Machine-learning estimates:

ML-HSE06 with spin–orbit coupling run on Cd0.75Mg0.25S0.6875Te0.3125/Al0.0625Ga0.9375As0.3125Sb0.6875 (substrate: InP(001)) (remark: this method failed a lab check) finished: valence band discontinuity ΔE_v (positive if higher in Cd0.75Mg0.25S0.6875Te0.3125) = -1.20 eV
ML-r²SCAN+rVV10 run on Sr(HTeO3)2 in P-1 finished: valence-band hole effective mass = 3.5 m_e
ML-r²SCAN run on Sc4FeCu3 in #123, (112) slab finished: workfunction = 3.53 eV
ML-r²SCAN+rVV10 with HSE06 band edges run on Ba2Sn3S8 in #12, V(S) center (remark: further charges may be stable) finished: E(-/0) - E_VBM = 1.90 eV
ML-r²SCAN run on ZnMnCr4S8 in #216 finished: electron effective mass = 0.73 m_e
ML-DD-RSH-CAM run on SrSbTe2F in P4/nmm, F vacancy (remark: further charges may be stable) finished: E(0/+) - E_VBM = 0.39 eV
ML-r²SCAN+rVV10 run on (ZrO2)0.684(Bi2O3)0.204(Ta2O5)0.112 glass (remark: a learned potential made the glass) finished: elastic modulus (E) = 94 GPa
ML-r²SCAN run on HfAgAu in #107 finished: bulk modulus = 147 GPa